Surrogate-model predictions

Crystal & Space group & Case & Functional & Result \\
\hline
4H-SiC & - & Zn_C-V_C pair in charge state +2 & surrogate r2SCAN & energy barrier for diffusion (excluding formation) 4.23 eV \\
ZrO2 & P42/nmc & Ge migration by the interstitial mechanism, tetragonal, charge 0 & surrogate r2SCAN & diffusion barrier 1.27 eV \\
HfO2 & Pca21 & B on Hf's site next to a vacancy of O & estimated HSE06 & binding energy (positive if they attract) (B_Hf(-1) + v_O(0) → B_Hf–v_O(-1)) 0.68 eV \\
bixbyite In2O3 & - & Pd interstitial in the +1 charge state & estimated r2SCAN & energy barrier for diffusion (excluding formation) 0.66 eV \\
Si-I & - & one Cu atom in an interstitial position immediately neighbouring Au on the Si sublattice & ML-predicted HSE06 & binding energy (positive if they attract) (Au_Si(-1) + Cu_i(0) → Au_Si–Cu_i(-1)) 1.16 eV \\
HfZrO4 & Pc & substitutional Ag on the Zr sublattice next to Na on the Hf site, an ordered alloy & surrogate HSE06 & binding energy for Ag_Zr(-1) + Na_Hf(-3) → Ag_Zr–Na_Hf(-4) 0.25 eV \\
α-quartz SiO2 & - & H_i interstitial beside a vacant Si site & surrogate HSE06 & binding energy (positive if they attract) (between neutral defects) 4.84 eV \\
wurtzite AlN & - & extra, interstitial manganese atom beside yttrium replacing an aluminum atom & ML-predicted HSE06 & pair binding energy (Y_Al(0) + Mn_i(-1) → Y_Al–Mn_i(-1)) 0.59 eV \\